Estimates, from a fitted model

# ML-estimated highest phonon frequency [cm⁻¹]; ML-estimated bulk modulus B [GPa]; ML-estimated Debye temperature θ_D [K]; ML-estimated isotropic shear modulus [GPa]
TaTlGe3S9 478 23.4 212 14
Cd3Te2Cl2 232 30.1 150 12
Sn2PtTe10 172 33.8 165 17
HgGa2Te4 215 32.2 178 18
Mg0.75Sc0.25H1.96N0.02 (space group Fm-3m) 1547 56 686 42
CsGa(NH2)4 3282 23.6 311 14
Ca3BeGeSbAs3 483 53 295 32
CdSe0.6O0.4 425 67 191 17
Li3Mn2SbS6 394 41.4 297 21
TiBi2O5 842 58 303 41
CsBaF3 265 36.6 220 16
HgAu 108 84 112 14
RbLi8(Bi7O12)3 664 41.2 223 23
SrMnF9 763 26.8 259 13
K3PO8 1024 33.7 314 14
Ag2CdSiSe4 425 52 184 15
Gd2CoO4 647 144 386 64
La3V2P3Ni9O26 1020 128 493 60
GaAs0.38P0.62 371 81 395 52
arsane 2794 5.8 185 4.3
Gd0.06Y0.94H1.92 1143 81 463 54
ScZnS3 395 74 349 33
Li0.3La2Cu0.7O4 669 123 386 60
Cs2AgAuBr6 222 18.0 119 7.3
LiYV2C2O10 1541 91 491 42
Li0.02PtN1.98 939 345 503 180
CaH2CClS3 2508 24.2 273 12
Sr2MgSn2O7 742 145 496 78
chlorine perchlorate 1111 10.0 190 7.0
K2In2Pd 197 23.8 172 11
K2DyVAs2O10 991 48.0 346 27
LiH7C4S6 2946 10.8 248 6.0